Surrogate-model predictions

When CrB₄(101)/Ir(100) is calculated with estimated r2SCAN+rVV10, the work of separation is 5.11 J/m2.

When R-3c Al2O3(11-23) on Fm-3m RbI(100) is calculated with estimated r2SCAN+rVV10, the work of separation is 0.74 J/m2.

When B₆O(0001)/TiS₃(101̄) is calculated with estimated r2SCAN+rVV10, the work of separation is 2.34 J/m2.

We ran estimated r2SCAN+rVV10 on Zr₃O(101̄1)/Ni₂Si(001) and found that its work of separation is 4.09 J/m2.

We ran estimated r2SCAN+rVV10 on P21/c Pt5Se4(001) on P4/mcc NbTe4(110) and found that its work of separation is 0.58 J/m2.

We ran estimated r2SCAN+rVV10 on Hf(101̄0)/hexagonal Co(0001) and found that its work of separation is 4.18 J/m2.

When YNi₂(100)/TiSi₂(010) [Cmcm] is calculated with estimated r2SCAN+rVV10, the work of separation is 4.19 J/m2.

When MnTe(0001)/K₂PtS₂(011) is calculated with estimated r2SCAN+rVV10, the work of separation is 0.32 J/m2.

When Ba₃SnO(111)/BiOI(001) is calculated with estimated r2SCAN+rVV10 (remark: this method failed a lab check: work of separation), the work of separation is 0.83 J/m2.

When HfRu(110)/Lu₂WO₆(001) is calculated with estimated r2SCAN+rVV10 (remark: this method failed a lab check: work of separation), the work of separation is 2.5 J/m2.

We ran estimated r2SCAN+rVV10 on Ni(111) on O-ended PtCoO2(0001) (delafossite structure) (remark: this method has passed no lab check, and failed one on pairs that react) and found that its work of separation is 3.73 J/m2.

When the interface between AgMg(110) and MgGa₂O₄(001) is calculated with estimated r2SCAN+rVV10 (remark: this method failed a lab check: a work of adhesion's change between two substrates), the work of separation is 0.8 J/m2.

We ran estimated r2SCAN+rVV10 on the interface between CuZn(110) and PbF₂(111) (remark: this method failed a lab check: a work of adhesion's change between two substrates) and found that its work of separation is 0.57 J/m2.

We ran estimated r2SCAN+rVV10 on Fm-3m Ir(100) on Pbcn W2C(111) and found that its work of separation is 5.56 J/m2.

When Nb₃Te(110)/PdCu₃(110) is calculated with estimated r2SCAN+rVV10, the work of separation is 4.48 J/m2.

When TiB₂(101̄1)/PbF₂(111) is calculated with estimated r2SCAN+rVV10 (remark: this method failed a lab check: work of separation), the work of separation is 1.04 J/m2.